crystal  symmetry  functional  Fermi-level density of states [per eV per atom]
AlGeCd  R-3m, No. 166  ML-r²SCAN+rVV10  0.249